Estimates for ideal, clean interfaces

Task: estimate the ML-predicted r2SCAN+rVV10 result for a film of R-3m Sr3V2O8(0001) on R-3 MgPSe3(0001).
Answer: separation work 0.29 J/m^2

Q: What does ML-predicted r2SCAN+rVV10 give for a film of C2/m ZnV2O6(001) on P2_1/c HfO2(10-1)?
A: The separation work is 1.77 J/m^2.

Q: What does ML-predicted r2SCAN+rVV10 give for a film of Pnma Nb2C(100) on P6_3mc CdS(10-10) (remark: this method failed a lab check: work of separation)?
A: The separation work is 2 J/m^2.

Task: estimate the ML-predicted r2SCAN+rVV10 result for a film of Fm-3m AgBr(110) on R-3m RbTbS2(10-14).
Answer: separation work 0.78 J/m^2

Q: What does ML-predicted r2SCAN+rVV10 give for Cmcm ZrSi2(001) on R-3m RbPrSe2(0001) (remark: this method failed a lab check: work of separation)?
A: The separation work is 0.37 J/m^2.

Q: What does ML-predicted r2SCAN+rVV10 give for a film of P6_3/mmc Ru(0001) on P2_1/m Pt6Si5(001)?
A: The separation work is 4.51 J/m^2.

Q: What does ML-predicted r2SCAN+rVV10 give for Fddd TiSi2(001) on P63/mcm Sc5Si3(0001)?
A: The separation work is 2.66 J/m^2.

Task: estimate the ML-predicted r2SCAN+rVV10 result for P63mc ZnO(10-10) on R-3 ZnPdF6(01-12).
Answer: separation work 0.79 J/m^2